compound	symmetry	functional	V/N [A^3/atom]
Ba2Ag2Ga	Fm-3m	ML-DFT (r2SCAN)	31
rhombohedral BiNaTaWO6	R3m, rhombohedral	ML-DFT (PBEsol)	13
CuWF8	Pnma	ML-r2SCAN+rVV10	13
tetragonal IrSnBi	I4mm, tetragonal	ML-DFT (r2SCAN)	23